Estimated by a model fitted to DFT

| Formula | Functional | Remark | Interface separation energy [J m⁻²] |
|---|---|---|---|
| D03 LaMg3(111)/trigonal Ti6O(10-10) stack | estimated r2SCAN+rVV10 | - | 3.01 |
| monoclinic V2Se9(110)/tetragonal SnF4(001) stack | estimated r2SCAN+rVV10 | - | 0.2 |
| Pm-3m ZrRh3(100) on Fd-3m ZrW2(100) | estimated r2SCAN+rVV10 | - | 5.81 |
| NaCl-type ThSe(100)/rhombohedral RbLaS2(10-14) stack | estimated r2SCAN+rVV10 | this method failed a lab check: work of separation | 0.45 |
| C2/m Nb2Se(100) on Pnma HfSi(001) | estimated r2SCAN+rVV10 | - | 2.01 |
| cubic BaNbO3(111)/monoclinic ZnWO4(110) stack | estimated r2SCAN+rVV10 | this method failed a lab check: work of separation | 2.83 |
| P42/mnm MgH2(100) on P-1 Mg2V2O7(001) | estimated r2SCAN+rVV10 | - | 0.84 |
| Im-3m Fe(111) on Pmmm KAuO2(001) | estimated r2SCAN+rVV10 | this method failed a lab check: work of separation | 0.12 |
| cubic YMg(100)/cubic BaSe(100) stack | estimated r2SCAN+rVV10 | this method failed a lab check: work of separation | 0.78 |
| TaN(10-11) [P-6m2]/hexagonal Ni3N(0001) stack | estimated r2SCAN+rVV10 | - | 5.15 |
| hexagonal SrPd5(10-10)/tetragonal MoSi2(101) stack | estimated r2SCAN+rVV10 | - | 3.93 |
| P63/mmc Hf(0001) on Pmn21 Cu2CdSiSe4(010) | estimated r2SCAN+rVV10 | this method failed a lab check: work of separation | 2.37 |
| monoclinic ZrO2(110)/PuBr3-type DyCl3(021) stack | estimated r2SCAN+rVV10 | - | 0.62 |
| tetragonal CoSn2(110)/B2 TbMg(111) stack | estimated r2SCAN+rVV10 | - | 3.04 |
| face-centered cubic Ag(100)/orthorhombic ZrGe2(021) stack | estimated r2SCAN+rVV10 | - | 1.75 |
| monoclinic Ta2O5(110)/cubic BaO(100) stack | estimated r2SCAN+rVV10 | - | 1.61 |
| rhombohedral RbNdS2(0001)/hexagonal CdSe(0001)A stack | estimated r2SCAN+rVV10 | - | 0.29 |
| orthorhombic Cr3C2(001)/L10 MnPt(001) stack | estimated r2SCAN+rVV10 | - | 4.8 |
| spinel MgSc2S4(100)/trigonal Tm2O2S(01-11) stack | estimated r2SCAN+rVV10 | - | 0.72 |
| tetragonal TaO2(100)/CrB-type TaB(010) stack | estimated r2SCAN+rVV10 | - | 3.12 |
| Fddd TiSi2(001) on Pbam Ti9Se2(010) | estimated r2SCAN+rVV10 | - | 2.6 |
| cubic HfRu(110)/cubic TiW(111) [bcc (111)] stack | estimated r2SCAN+rVV10 | - | 4.03 |
| cubic ZrO2(111)/tetragonal HfO2(001) stack | estimated r2SCAN+rVV10 | - | 1.42 |
| P213 CoSi(110) on C2/m CuAl(11-2) | estimated r2SCAN+rVV10 | - | 3.02 |
| hexagonal CdS(10-10)/rhombohedral Sr2NI(10-14) stack | estimated r2SCAN+rVV10 | - | 0.67 |
| cubic RuGe(110)/rhombohedral AlF3(10-14) stack | estimated r2SCAN+rVV10 | - | 0.37 |
| rhombohedral Bi2Se3(0001)/tetragonal NiF2(110) stack | estimated r2SCAN+rVV10 | - | 0.24 |
| MAX-phase V2GaC(0001)/rhombohedral RbErS2(0001) stack | estimated r2SCAN+rVV10 | this method failed a lab check: work of separation | 0.39 |
| TaN(11-20) [P-62m]/PbFCl-type BaHCl(101) stack | estimated r2SCAN+rVV10 | this method failed a lab check: work of separation | 0.58 |
| Cmce Ga(100) on Fm-3m BaS(100) | estimated r2SCAN+rVV10 | this method failed a lab check: work of separation | 0.63 |
| rutile RuO2(100)/rhombohedral TlBiTe2(0001) stack | estimated r2SCAN+rVV10 | this method failed a lab check: work of separation | 0.75 |
| cubic HoTl(110)/hexagonal ZnO(11-20) stack | estimated r2SCAN+rVV10 | this method failed a lab check: work of separation | 2.23 |